Surrogate-model predictions for possibly hypothetical materials (not first-principles results).

| crystal | functional | remark | zero-frequency dielectric constant |
|---|---|---|---|
| amorphous B63N26Zn11 oxide | ML-r2SCAN meta-GGA | a learned potential made the glass | 5.35 |
| non-crystalline Ga0.54Zr0.46Ox | ML-r2SCAN meta-GGA | a learned potential made the glass | 16.7 |
| amorphous Hf48Al29Si16Zr7 oxide | ML-r2SCAN meta-GGA | a learned potential made the glass | 13.4 |
| non-crystalline Zn0.36Sn0.34Al0.3Ox | ML-r2SCAN meta-GGA | a learned potential made the glass | 12.6 |
| non-crystalline Si0.64La0.19Al0.17Ox | ML-r2SCAN meta-GGA | a learned potential made the glass | 7.8 |
| non-crystalline silicon germanium aluminum oxynitride (Si0.45Ge0.4Al0.15O0.662N0.842) | ML-r2SCAN meta-GGA | a learned potential made the glass | 8.5 |
| non-crystalline W0.87Lu0.13Ox | ML-r2SCAN meta-GGA | a learned potential made the glass | 10.3 |
| amorphous Sn64In24Zn12 oxide | ML-r2SCAN meta-GGA | a learned potential made the glass | 15.1 |
| non-crystalline Al0.73W0.19Zn0.08Ox | ML-r2SCAN meta-GGA | a learned potential made the glass | 9.3 |
| non-crystalline Si0.56B0.23La0.21Ox | ML-r2SCAN meta-GGA | a learned potential made the glass | 7.47 |
| non-crystalline Al0.49Hf0.46Ta0.05Ox | ML-r2SCAN meta-GGA | a learned potential made the glass | 14.1 |
| non-crystalline Se0.63Ge0.22Te0.15 | ML-r2SCAN meta-GGA | a learned potential made the glass | 10.1 |